Throughout this document, values are a machine-learned model's estimates of what the named functional would produce, not calculations or measurements. Some random noise has been added.

According to ML-predicted HSE06, the Eb (positive means attraction) for neutral pair from neutral constituents for a C substitutional on F paired with a N interstitial in fluorite calcium difluoride equals 8.04 eV.
If you need the complex binding energy for neutral defects (> 0 is attractive) for a defect pair of C at the O position and an Al interstitial defect in zircon (ZrSiO4), ML-predicted HSE06 gives about 5.6 eV.
Question: For the Sb_La–Ag_i center in rhombohedral lanthanum aluminium oxide (R-3c), what is the E_bind (neutral defects, energy cost of separating the pair) in ML-predicted HSE06? Answer: 2.8 eV.
Property: complex binding energy (neutral pair from neutral constituents, energy released on pairing); system: an Ag interstitial defect paired with an As-on-Cd substitution in cadmium telluride; ML-predicted HSE06 value: 0.6 eV.
Modelling the Hf_B-Au_i associate in h-BN (P63/mmc, No. 194) with ML-predicted HSE06, one finds that the E_bind (neutral defects, positive if bound) is 3.4 eV.
Within ML-predicted HSE06, the binding energy (positive if they attract) (between neutral defects) for the complex formed by a niobium dopant on a magnesium site and carbon in an interstitial position in magnesium oxide (MgO) (Fm-3m) comes to 5.7 eV.
Entry for Au on Sn's site next to Pd on Sn's site in rutile SnO2 (P42/mnm): ML-predicted HSE06 binding energy Eb (neutral defects, positive means attraction) = about 0.4 eV.
For the binding energy (neutral defects, positive = bound) for S on O's site next to interstitial N in HfSiO4 (I41/amd), the ML-predicted HSE06 value is about 0.6 eV.
Entry for a V_O-Pt_i pair in hafnon (hafnium silicate): ML-predicted HSE06 binding energy (positive if they attract) (between neutral defects) = 5.30 eV.
The value we adopt for the ML-predicted HSE06 association energy (positive if bound) for neutral defects of the S-vacancy pair (S<sub>O</sub>–V<sub>Sr</sub>) in tetragonal strontium titanate is about 0.92 eV.
For a system consisting of a pair made of a B self-interstitial and an interstitial Cl atom in zinc-blende boron nitride, the ML-predicted HSE06 pair binding energy (neutral defects, > 0 is attractive) is about 3.2 eV.
Density functional theory with ML-predicted HSE06 puts the pair binding energy (positive if bound) for neutral defects for a pair made of a scandium interstitial and a zinc interstitial in rutile O2Ti (P42/mnm) at -0.5 eV.
In the ML-predicted HSE06 description of the (Sc_{i} + Zr_{i}) complex in wurtzite GaN, the association energy for neutral pair from neutral constituents (positive means attraction) is 0.4 eV.
Modelling a Nb atom occupying an In lattice site paired with Pd in an interstitial position (Nb$_{\mathrm{In}}$–Pd$_{\mathrm{i}}$) in bixbyite indium oxide (Ia-3) with ML-predicted HSE06, one finds that the complex binding energy for neutral defects (positive means attraction) is 0.5 eV.
Property: binding energy (positive if they attract) (between neutral defects); system: Bi on In's site next to Sb on In's site in zinc-blende InP (F-43m); ML-predicted HSE06 value: about 0.5 eV.
Turning to the As-W pair (As(Ga)–Wᵢ) in GaSb (gallium(III) antimonide), the ML-predicted HSE06 pairing energy (neutral defects, energy cost of separating the pair) amounts to 0.9 eV.
